Machine-learning estimates for possibly hypothetical materials (not simulated directly):

compound; space group; case; functional; energy to exchange two nearby atoms [eV]
La3SnBi5; P63/mcm; Bi and Sn on each other's sites, charge: 0; ML-r2SCAN+rVV10; 0.35
tetragonal CaMgSc; P4/nmm, tetragonal; Sc_Ca–Ca_Sc double antisite, charge: 0; ML-r²SCAN; 0.52
orthorhombic NiYZn; Pnma, orthorhombic; Zn_Ni–Ni_Zn double antisite, charge: 0; ML-r²SCAN; 0.64
C17H40N8O10; C2; H and N on each other's sites, charge: 0; ML-r²SCAN; 0.62
cubic GaZr; P213, cubic; Zr_Ga–Ga_Zr double antisite, charge: 0; ML-r²SCAN; 2.55
orthorhombic BeCdTe2; Pmma, orthorhombic; Be_Cd–Cd_Be double antisite, charge: 0; ML-r2SCAN+rVV10; 0.09
Hg4ZnSe5; R3m; Hg and Zn on each other's sites, charge: 0; ML-r2SCAN+rVV10; -0.09
HfMn; Fd-3m; Hf and Mn on each other's sites, charge: 0; ML-r²SCAN; 1.29
rhombohedral AuPt2Zn4; R-3m, rhombohedral; Au_Zn–Zn_Au double antisite, charge: 0; ML-r²SCAN; 0.27
Zr6ZnGaSi2Tc2; P-3m1; gallium–technetium anti-site defect pair, charge: 0; ML-r²SCAN; 0.52
cubic CuTa3; Pm-3m, cubic; Cu_Ta–Ta_Cu double antisite, charge: 0; ML-r²SCAN; 0.61
cubic Ru7Ti; Im-3m, cubic; Ti_Ru–Ru_Ti double antisite, charge: 0; ML-r²SCAN; -0.11